Estimated by a model fitted to DFT

Crystal & System & Functional & Remark & Result \\
\hline
wurtzite AlN & C_Al-Re_Al complex & ML-predicted HSE06 & shallow levels aren't counted & E(+4/+3) − E_VBM 0.2 eV \\
SiGe & +1 state of mobile interstitial Ni, ordered zinc-blende & ML-estimated HSE06 & - & migration energy 0.3 eV \\